Co21Cr2B6 (Fm-3m, cubic), (111) surface plane by an ML model of the study of adsorption in HSE06+D4 (starting from r2SCAN's structures) => H2O adsorption energy (HSE06+D4) -0.83 eV
Zn3(AsO4)2 (P21/c), interstitial O by ML-HSE06 (remark: further charges may be stable) => E(+1/0) - E_VBM 1.35 eV
ordered Mg0.5Hg0.5S (P-4m2, tetragonal), (112) surface plane, from the bulk band edges by ML-HSE06 => VBM depth below vacuum 6.62 eV
Pd2ScCaSr (P4_2mc, tetragonal) by ML-r²SCAN => bulk modulus K 46.8 GPa
Al0.6875Ga0.3125As0.5Sb0.5/Al0.25In0.75As heterojunction grown on InP(001) by ML-HSE06 + spin-orbit coupling (remark: this method failed a lab check) => conduction band offset ΔEc (positive if lower in Al0.6875Ga0.3125As0.5Sb0.5) -0.85 eV
orthorhombic Ag3PS4 (110) with an orthorhombic AuSn4 (001) overlayer by ML-r2SCAN+rVV10 (remark: this method failed a lab check) => work per unit area to separate the interface into two free surfaces 0.60 J/m^2
Co7FeSb16Te8 (P2_1/c, monoclinic) by ML-r²SCAN => G-modulus 61 GPa
cubic CaS (100) with a cubic CoAl (100) overlayer by ML-r2SCAN+rVV10 (remark: this method failed a lab check) => work per unit area to separate the interface into two free surfaces 1.81 J/m^2
amorphous Sb16Zn6Se78 by ML-r²SCAN (remark: a learned potential made the glass) => static dielectric constant 15.8
BiCu8Be14B7S30 (Pmn2_1, orthorhombic), point defect P_S by ML-r2SCAN+rVV10 with HSE06 band edges (remark: further charges may be stable) => E(+1/0) - E_VBM 0.01 eV
La2SrTeO7 (P2_1/c, monoclinic) by ML-r²SCAN => high-frequency dielectric constant 3.85
Ac5Ge4Sb4Te4 (I4mm, tetragonal) by ML-r²SCAN => predicted Eg 0.00 eV
SiP (C2/m, monoclinic), at 300 K by ML-r2SCAN+rVV10 => lattice thermal conductivity without isotope scattering 43 W/(m·K)
ScAgTe2 (C2/m, monoclinic) by ML-r2SCAN+rVV10 => effective mass of electrons 0.69 m_e
amorphous Mg62Ti38 oxide by ML-r2SCAN+rVV10 (remark: a learned potential made the glass) => formation energy -3.12 eV atom⁻¹
WRu6Ta3Cl2 (Fd-3m, cubic) by ML-r²SCAN => predicted Eg 0.00 eV